Surrogate-model predictions

Calculations on orthorhombic SrGd2O4(100) deposited on trigonal CaZn2P2(0001) with surrogate r²SCAN+rVV10 yield a separation work of 0.7 J m⁻². With surrogate r²SCAN+rVV10, we obtain for cubic iridium(111) deposited on hexagonal tantalum digermanide (10-11) a separation work of 4.1 J m⁻². With surrogate r²SCAN+rVV10, we obtain for cubic lithium(110) deposited on hexagonal molybdenum diselenide (0001) (remark: this method failed a lab check: work of separation) a separation work of 1.07 J m⁻². Calculations on cubic Li2AgSb(100) deposited on cubic boron arsenide (100) with surrogate r²SCAN+rVV10 yield a separation work of 1.25 J m⁻². Calculations on Fm-3m Ca(110) on Pa-3 PdSb2(100) with surrogate r²SCAN+rVV10 yield a separation work of 1.99 J m⁻². Calculations on tetragonal Hf3Ge2(111) deposited on orthorhombic barium hydride (100) with surrogate r²SCAN+rVV10 (remark: this method failed a lab check: work of separation) yield a separation work of 1.68 J m⁻². With surrogate r²SCAN+rVV10, we obtain for cubic LaCd(110) deposited on rhombohedral RbSmS2(10-14) (remark: this method failed a lab check: work of separation) a separation work of 1.15 J m⁻². Calculations on cubic actinium dihydride (110) deposited on cubic cadmium telluride (110) with surrogate r²SCAN+rVV10 (remark: this method failed a lab check: work of separation) yield a separation work of 1.01 J m⁻². Calculations on lead(111)/lanthanum oxybromide (001) (matlockite type) with surrogate r²SCAN+rVV10 (remark: this method failed a lab check: a work of adhesion's change between two substrates) yield an ideal work of separation (W_sep) of 0.29 J m⁻². With surrogate r²SCAN+rVV10, we obtain for cubic titanium carbide (100) deposited on rhombohedral NaInS2(10-11) (remark: this method failed a lab check: work of separation) a separation work of 0.39 J m⁻². Calculations on hexagonal Nb3Se4(10-10) deposited on hexagonal hafnium(10-10) with surrogate r²SCAN+rVV10 yield a separation work of 2.01 J m⁻². With surrogate r²SCAN+rVV10, we obtain for hexagonal trititanium aluminide (10-10) deposited on tetragonal tantalum phosphide (001) a separation work of 4.73 J m⁻². Calculations on cubic niobium(111) deposited on monoclinic indium tantalate (010) with surrogate r²SCAN+rVV10 (remark: this method failed a lab check: work of separation) yield a separation work of 2.73 J m⁻². Calculations on tetragonal iron palladium (001) deposited on tetragonal silver tetrafluoroaurate (110) with surrogate r²SCAN+rVV10 (remark: this method failed a lab check: work of separation) yield a separation work of 3 J m⁻². Calculations on P-6m2 WC(10-10) on Fm-3m Al(111) with surrogate r²SCAN+rVV10 yield a separation work of 3.62 J m⁻². With surrogate r²SCAN+rVV10, we obtain for cubic copper vanadium selenide (110) deposited on tetragonal copper gallium diselenide (110) a separation work of 0.68 J m⁻².